Properties predicted by machine learning for possibly hypothetical materials.

compound, symmetry, case, theory, result
Li6Si4S11, Pmm2, (011) surface, ML-r2SCAN meta-GGA, fluorine adsorption energy calculated with the r²SCAN functional 0.28 eV
CsGdCu2P2, P-3m1, (0001) surface, ML-RPBE, adsorption energy of atomic hydrogen at the GGA-RPBE level 0.13 eV
Y2MgRu, P4/mmm, (102)-oriented surface, ML-r2SCAN meta-GGA, fluorine adsorption energy calculated with the r²SCAN functional -3.02 eV
LaZnIn2, Cmcm, (112)-oriented surface, "ML-BEEF-vdW, on RPBE's structures", energy of adsorption E_ad of hydrogen at the BEEF-vdW level -0.13 eV
CaGe2P2, I4/mmm, (001)-oriented surface, ML-RPBE, adsorption energy of atomic carbon at the GGA-RPBE level 3.55 eV
Y2PSe2, R-3m, (0001)-oriented surface, an ML model of the study of adsorption in HSE06+D4 (starting from r²SCAN's structures), energy of adsorption of hydrogen from D4-corrected HSE06 0.17 eV
LaHf4N6, Cmcm, (150)-oriented surface, ML-RPBE, adsorption energy of atomic nitrogen at the GGA-RPBE level -0.13 eV
Nb3Cu8Al, R3m, (0001)-oriented surface, an ML model of the study of adsorption in HSE06+D4 (starting from r²SCAN+rVV10's structures), CO adsorption energy (HSE06+D4) -1.59 eV
NiSbSn, P6_3/mmc, (0001)-oriented surface, ML-RPBE, adsorption energy of atomic nitrogen at the GGA-RPBE level 1.70 eV
W3Fe2, R-3m, (0001) surface, ML-RPBE, adsorption energy of atomic hydrogen at the GGA-RPBE level -0.53 eV
ReMoC, P4/nmm, (101) surface, an ML model of the study of adsorption in HSE06+D4 (starting from r²SCAN's structures), energy of adsorption of oxygen from D4-corrected HSE06 -1.40 eV
MgZr2N3, Pnma, (210) surface, an ML model of the study of adsorption in HSE06+D4 (starting from r²SCAN's structures), energy of adsorption of hydrogen from D4-corrected HSE06 -0.08 eV
RbSbSe2, P-1, (120)-oriented surface, an ML model of the study of adsorption in HSE06+D4 (starting from r²SCAN+rVV10's structures), CO adsorption energy (HSE06+D4) -0.24 eV
AgPt3O6, Cmmm, (001)-oriented surface, ML-r2SCAN meta-GGA, hydrogen adsorption energy calculated with the r²SCAN functional -1.53 eV
Mg6Ni3Zn2InSb3Te6, P3m1, (0001)-oriented surface, ML-RPBE, adsorption energy of atomic hydrogen at the GGA-RPBE level -0.13 eV
Ir5Sn2, P4/mmm, (110)-oriented surface, ML-r2SCAN meta-GGA, hydrogen adsorption energy calculated with the r²SCAN functional -0.75 eV
VCu3Se4, I-42m, (102)-oriented surface, ML-r2SCAN meta-GGA, hydrogen adsorption energy calculated with the r²SCAN functional 0.14 eV
MgLu2O4, Fd-3m, (311)-oriented surface, ML-RPBE, adsorption energy of atomic carbon at the GGA-RPBE level 3.83 eV
TbCu2GeP, I4mm, (103)-oriented surface, ML-RPBE, ΔE_ads(CH3) at the RPBE level 0.83 eV
Bi5C4O, R-3m, (0001)-oriented surface, ML-RPBE, ΔE_ads(CH3) at the RPBE level 0.94 eV
Ti3V3CrFeC8, Pmm2, (210)-oriented surface, an ML model of the study of adsorption in HSE06+D4 (starting from r²SCAN's structures), CO adsorption energy (HSE06+D4) -1.43 eV
Ni12Zn9Ga2Al, P-31m, (11-21)-oriented surface, ML-r2SCAN meta-GGA, oxygen adsorption energy calculated with the r²SCAN functional -0.40 eV
Ba3Ta3O10, Cmcm, (001) surface, ML-r2SCAN meta-GGA, hydrogen adsorption energy calculated with the r²SCAN functional -0.48 eV
Y2Ru3Os, P6_3/mmc, (10-10)-oriented surface, ML-RPBE, ΔE_ads(CO) at the RPBE level -2.46 eV
LaFe2GeN, Cmcm, (112) surface, ML-r2SCAN meta-GGA, hydrogen adsorption energy calculated with the r²SCAN functional -1.01 eV
Zr8Sc4SnAuN9, P-6m2, (10-11)-oriented surface, an ML model of the study of adsorption in HSE06+D4 (starting from r²SCAN's structures), energy of adsorption of fluorine from D4-corrected HSE06 -2.88 eV
MnCo5Al6, P4/mmm, (115)-oriented surface, an ML model of the study of adsorption in HSE06 (starting from r²SCAN's structures), E_ads of CO (HSE06) -2.12 eV
AlGeBi, Cc, (100) surface, ML-RPBE, adsorption energy of atomic carbon at the GGA-RPBE level 3.72 eV
LiRh4Al3, Im-3m, (110)-oriented surface, ML-RPBE, ΔE_ads(CO) at the RPBE level -1.79 eV
CsMg4As2P, P4/mmm, (001)-oriented surface, an ML model of the study of adsorption in HSE06+D4 (starting from r²SCAN+rVV10's structures), CO adsorption energy (HSE06+D4) -0.23 eV
Hf3Ti2Ge3, P63/mcm, (0001) surface, ML-RPBE, ΔE_ads(CO) at the RPBE level -2.47 eV
CoIr8, I4/mmm, (110)-oriented surface, an ML model of the study of adsorption in HSE06+D4 (starting from r²SCAN's structures), CO adsorption energy (HSE06+D4) -2.43 eV